Properties predicted by machine learning for real and hypothetical materials:

crystal	symmetry	case	method	remark	result
WZn	P-6m2	(10-10) surface	ML-DFT-LDA	-	γ_surf 2.35 J/m²
a-Hf0.5Si0.5OxNy (N/(N+O) = 0.24)	-	-	ML-DFT (r2SCAN)	a learned potential made the glass	static relative permittivity 11.9
K4CsBr5	#71	-	ML-r2SCAN+rVV10	-	hole effective mass mh* 2.62 m_e
Pd10Al6CaSr6(11-20) surface	#166	-	ML-DFT (r2SCAN)	-	work function φ 3.01 eV
PbCsBr2Cl	#63	-	ML-hybrid DFT (HSE06)	-	estimated band gap 3.80 eV
La2Er2Zn10Ga10Rh	P1	(120) surface	ML-DFT (r2SCAN)	-	work function φ 4.02 eV
gamma-TaON	-	antisite O on the N sublattice, in the growth that favours it most	ML-r2SCAN with HSE06 band edges	further charges may be stable	formation energy ΔEf with the Fermi level at the center of the bandgap -0.84 eV
PtPd8Ca3(0001) surface	#166	-	an ML model of the study of adsorption in HSE06+D4 (starting from r2SCAN+rVV10's structures)	-	ΔE_ads of H (HSE06-D4) -0.86 eV
AlNiRhZr	#216	-	ML-hybrid DFT (HSE06)	-	estimated band gap 0.00 eV
RuAl(110) coating on Ti-terminated PbTiO3(100) (tetragonal perovskite type)	-	-	ML-r2SCAN+rVV10 with HSE06 band edges	-	Schottky barrier height for electrons 0.73 eV
Cr2LaTlO8	#126	-	ML-DFT (r2SCAN)	-	bulk modulus 49.8 GPa
a-Ge0.8Sc0.2O2 deposited on GaN	-	-	ML-r2SCAN with hybrid band edges	a learned potential made the glass; this method failed a lab check	electron injection barrier 1.25 eV
VF2	#62	-	ML-r2SCAN+U	-	estimated band gap 2.78 eV
Bi4NiB	#12	-	ML-DFT (r2SCAN)	-	shear modulus 11.5 GPa
Mg30ZnTiO32	P4/mmm	-	ML-r2SCAN+U	-	shear modulus 128 GPa
BaRa2SrCa2N4	R-3	(0001) surface	ML-r2SCAN+U	-	E_vac − E_VBM 1.70 eV